Estimated by a model fitted to DFT

Dy(0001) covered by W2C(101) was studied in ML-r2SCAN+rVV10, where its ideal work of separation equals 4.1 J/m2. Dy(0001) covered by TaNi2(112) was studied in ML-r2SCAN+rVV10, where its ideal work of separation equals 3.9 J/m2.